Surrogate-model predictions (not first-principles results):

a-ZrO2 with a Fe3Ca metal gate; ML-r2SCAN (remark: a learned potential made the glass); unrelaxed W_ad: 2.76 J/m²
a-HfO2 with a crystalline Ba3HfN4 metal gate; ML-r2SCAN (remark: a learned potential made the glass); unrelaxed W_ad: 2.47 J/m²
a-ZrO2 with a largely disordered Ir3La metal gate; ML-r2SCAN (remark: a learned potential made the glass); unrelaxed W_ad: 3.46 J/m²
a-ZrO2 with a crystalline Ni3Ru metal gate; ML-r2SCAN (remark: a learned potential made the glass); unrelaxed W_ad: 1.61 J/m²
Au3La on amorphous Al2O3; ML-r2SCAN (remark: a learned potential made the glass); unrelaxed W_ad: 1.70 J/m²
crystalline CrZr on amorphous HfO2; ML-r2SCAN (remark: a learned potential made the glass); unrelaxed W_ad: 3.81 J/m²
a-Al2O3 with a largely disordered Sr metal gate; ML-r2SCAN (remark: a learned potential made the glass); unrelaxed W_ad: 2.88 J/m²
a-HfO2 with a crystalline Hf3VN4 metal gate; ML-r2SCAN (remark: a learned potential made the glass); unrelaxed W_ad: 2.47 J/m²
a-HfO2 with a crystalline Ta3Zr metal gate; ML-r2SCAN (remark: a learned potential made the glass); unrelaxed W_ad: 3.39 J/m²
a-HfO2 with a ZrPt metal gate; ML-r2SCAN (remark: a learned potential made the glass); unrelaxed W_ad: 3.28 J/m²
a-ZrO2 with a V3Ir metal gate; ML-r2SCAN (remark: a learned potential made the glass); unrelaxed W_ad: 3.48 J/m²
a-HfSiO4 with a Ga3Mg metal gate; ML-r2SCAN (remark: a learned potential made the glass); unrelaxed W_ad: 1.16 J/m²
a-Al2O3 with a largely disordered Al3Pt metal gate, with 4.5 interfacial O atoms per nm²; ML-r2SCAN (remark: a learned potential made the glass); unrelaxed W_ad: 2.72 J/m²
a-HfSiO4 with a W3Zr metal gate, with 2 interfacial O atoms per nm²; ML-r2SCAN (remark: a learned potential made the glass); unrelaxed W_ad: 2.15 J/m²
a-Al2O3 with a largely disordered Tc3Zr metal gate; ML-r2SCAN (remark: a learned potential made the glass); unrelaxed W_ad: 3.34 J/m²
a-SiO2 with an Al3Lu metal gate; ML-r2SCAN (remark: a learned potential made the glass); unrelaxed W_ad: 1.38 J/m²